Machine-learning estimates, not calculations

Q: What does surrogate HSE06 give for oxygen substituting for hafnium next to an extra, interstitial hydrogen atom in polar orthorhombic HfO2 (remark: shallow levels aren't counted)?
A: The thermodynamic charge transition level (+2/+1) from the valence band is 1.12 eV.

Q: What does ML-estimated HSE06 give for substitutional Lu on the W site adjacent to Zr at a site normally held by W in bulk 2H-WSe2 (remark: shallow levels aren't counted)?
A: The transition level above valence band (-2/-3) is 1.17 eV.

Task: estimate the estimated HSE06 result for Be on Y's site next to Lu on Y's site in bixbyite Y2O3 (remark: shallow levels aren't counted).
Answer: (-1/-2) level measured from the valence band maximum 5.54 eV

Task: estimate the ML-estimated HSE06 result for the Ti_B substitutional defect directly beside substitutional S on the N site in h-BN (P63/mmc) (remark: shallow levels aren't counted).
Answer: position of the +2/+1 level above the VBM 1.26 eV

Task: estimate the ML-HSE06 result for the Sc-on-Hf substitution immediately neighbouring Ag at a site normally held by Zr in Hf0.5Zr0.5O2 in hafnia's polar orthorhombic form, with Hf and Zr in alternate (001) planes (remark: shallow levels aren't counted).
Answer: transition level for 0/-1 relative to the VBM 0.98 eV

Q: What does ML-HSE06 give for substitutional palladium on the silicon sublattice beside boron in place of one silicon atom in diamond cubic Si (Fd-3m) (remark: shallow levels aren't counted)?
A: The 0/-1 ionization level above the VBM is 0.7 eV.

Q: What does surrogate HSE06 give for O on C's site next to interstitial Cl in 4H-SiC (P63mc) (remark: shallow levels aren't counted)?
A: The transition level above valence band (+3/+1) is 0.4 eV.

Task: estimate the estimated HSE06 result for a single Be atom replacing Ga paired with N at an interstitial site at nearest-neighbour distance in wurtzite GaN (P63mc) (remark: shallow levels aren't counted).
Answer: thermodynamic 0/-1 level above the valence band 2.65 eV

Task: estimate the estimated HSE06 result for the Ca_Al-In_Al complex in α-Al2O3 (remark: shallow levels aren't counted).
Answer: -1/-3 charge-state transition energy above the VBM 8 eV

Task: estimate the estimated HSE06 result for the first-neighbour pair formed by Ag on the Si sublattice and the Sb-on-Si substitution in HfSiO4 (I41/amd) (remark: shallow levels aren't counted).
Answer: location of ε(-1/-2) above the valence band edge 2.51 eV

Q: What does estimated HSE06 give for a Co_C substitution next to a F interstitial in cubic diamond (C) (remark: shallow levels aren't counted)?
A: The (+1/0) level measured from the valence band maximum is 1.08 eV.

Q: What does ML-estimated HSE06 give for Mn on Al's site next to P on Al's site in wurtzite AlN (remark: shallow levels aren't counted)?
A: The transition level above valence band (-1/-2) is 5.36 eV.

Q: What does ML-HSE06 give for a complex of Si substituting for Ti and the Cl_i defect at nearest-neighbour separation in anatase TiO2 (remark: shallow levels aren't counted)?
A: The position of the +2/+1 level above the VBM is 0.62 eV.

Task: estimate the ML-predicted HSE06 result for F on Ge's site next to In on Ge's site in germanium (remark: shallow levels aren't counted).
Answer: transition level above valence band (+2/+1) 0.27 eV

Task: estimate the estimated HSE06 result for Al in place of one In atom next to Ca replacing an In atom in bixbyite In2O3 (remark: shallow levels aren't counted).
Answer: ε(0/-1) above the valence band maximum 0.99 eV

Q: What does ML-HSE06 give for the Na_Zr-O_i pair in monoclinic ZrO2 (remark: shallow levels aren't counted)?
A: The thermodynamic 0/-1 level above the valence band is 1.21 eV.

Q: What does ML-HSE06 give for Y on the Sn site next to a Zn atom occupying a Sn site in litharge-type SnO (remark: shallow levels aren't counted)?
A: The +1/0 thermodynamic level (from VBM) is 0.15 eV.

Q: What does surrogate HSE06 give for a complex of C at a site normally held by Mg and one Cr atom in an interstitial position at nearest-neighbour separation in MgO (Fm-3m) (remark: shallow levels aren't counted)?
A: The ε(0/-1) referenced to the valence band edge is 5.15 eV.

Q: What does ML-estimated HSE06 give for the first-neighbour pair formed by the F-on-Te substitution and Zr substituting for Cd in zinc-blende CdTe (remark: shallow levels aren't counted)?
A: The (+1/-1) level measured from the valence band maximum is 1.45 eV.

Task: estimate the estimated HSE06 result for a complex of a substitutional Fe impurity at the La site and a vanadium interstitial in hexagonal lanthanum sesquioxide (P-3m1) (remark: shallow levels aren't counted).
Answer: (0/-) acceptor level above the valence band 4.18 eV

Task: estimate the surrogate HSE06 result for Fe at a site normally held by Be paired with substitutional Nb on the Be site at nearest-neighbour distance in wurtzite BeO (remark: shallow levels aren't counted).
Answer: transition level above valence band (-2/-3) 8.82 eV

Q: What does ML-HSE06 give for a single Li atom replacing Sc next to F on the O sublattice in cubic Sc2O3 (Ia-3) (remark: shallow levels aren't counted)?
A: The E(+1/-1) − E_VBM is 0.91 eV.

Task: estimate the surrogate HSE06 result for the Al_Ga-Co_i complex in β-Ga2O3 (remark: shallow levels aren't counted).
Answer: location of ε(+2/+1) above the valence band edge 2.54 eV

Q: What does ML-predicted HSE06 give for a Cu atom at an interstitial site beside Mg on the Zn site in zinc-blende ZnSe (F-43m) (remark: shallow levels aren't counted)?
A: The ε(+1/-1) referenced to the valence band edge is 2.32 eV.

Q: What does surrogate HSE06 give for Sn on the Si site next to a V_Si vacancy in α-quartz SiO2 (remark: shallow levels aren't counted)?
A: The -1/-2 thermodynamic level (from VBM) is 4.95 eV.